Neural-network predictions for materials that may not exist.

| Formula | Symmetry | Theory | Shear modulus [GPa] |
|---|---|---|---|
| Ba4FeMg | P4/mmm, No. 123 | ML-r2SCAN+rVV10 | 8.1 |